Estimated by a model fitted to DFT

With ML-estimated DFT-HSE06, we obtain for a Ga-on-Si substitution complexed with a vacancy on the Si sublattice (Ga_Si–V_Si) in β-Si3N4 a pair binding energy for Ga_Si′ + V_Si′′′ -> (Ga_Si–V_Si)′′′′ (energy cost of separating the pair) of -1.26 eV.
With ML-predicted DFT-HSE06, we obtain for a N-on-O substitution complexed with a Zn-on-Si substitution (N_O–Zn_Si) in zircon-type ZrSiO4 a pair binding energy for N_O× + Zn_Si′′ -> (N_O–Zn_Si)′′ (energy cost of separating the pair) of 0.19 eV.
Calculations on a F-on-O substitution complexed with a vanadium interstitial in bixbyite In2O3 with ML-estimated DFT-HSE06 yield a pair binding energy for neutral pair from neutral constituents (energy cost of separating the pair) of -0.29 eV.
Calculations on a Ti-on-Hf substitution complexed with a Cu interstitial (Ti_Hf–Cu_i) in m-HfO2 with surrogate DFT-HSE06 yield a pair binding energy for Ti_Hf× + Cu_i•• -> (Ti_Hf–Cu_i)•• (energy cost of separating the pair) of 0.39 eV.
Calculations on a Fe-on-Hf substitution complexed with a P-on-Zr substitution (Fe_Hf–P_Zr) in ordered Hf0.5Zr0.5O2 (space group Pc) (an ordered alloy) with estimated DFT-HSE06 yield a pair binding energy for Fe_Hf′′ + P_Zr• -> (Fe_Hf–P_Zr)′ (energy cost of separating the pair) of 0.66 eV.
Calculations on As on O's site next to Na on Ti's site in tetragonal SrTiO3 (space group I4/mcm) with ML-predicted DFT-HSE06 yield a pair binding energy for neutral pair from neutral constituents (energy cost of separating the pair) of 4.01 eV.
Calculations on a Ba-on-Al substitution complexed with a Mn-on-Al substitution (Ba_Al–Mn_Al) in wurtzite AlN (space group P6_3mc) with ML-estimated DFT-HSE06 yield a pair binding energy for Ba_Al′ + Mn_Al× -> (Ba_Al–Mn_Al)′ (energy cost of separating the pair) of 0.56 eV.
With surrogate DFT-HSE06, we obtain for a Ca-on-Mg substitution complexed with a N-on-O substitution (Ca_Mg–N_O) in rocksalt MgO a pair binding energy for neutral pair from neutral constituents (energy cost of separating the pair) of 0.07 eV.
Calculations on Si on C's site next to interstitial Fe in C (space group Fd-3m) with ML-DFT-HSE06 yield a pair binding energy for neutral pair from neutral constituents (energy cost of separating the pair) of 0.38 eV.
Calculations on a P-on-Si substitution complexed with a Se-on-C substitution (P_Si–Se_C) in 3C-SiC with estimated DFT-HSE06 yield a pair binding energy for P_Si• + Se_C•• -> (P_Si–Se_C)••• (energy cost of separating the pair) of -1.38 eV.
With ML-predicted DFT-HSE06, we obtain for Ba on Ca's site next to Sr on Ca's site in CaF2 (space group Fm-3m) a pair binding energy for Ba_Ca• + Sr_Ca× -> (Ba_Ca–Sr_Ca)• (energy cost of separating the pair) of 0.23 eV.
Calculations on La on Ga's site next to Na on Ga's site in beta-Ga2O3 (space group C2/m) with surrogate DFT-HSE06 yield a pair binding energy for La_Ga× + Na_Ga• -> (La_Ga–Na_Ga)• (energy cost of separating the pair) of 0.71 eV.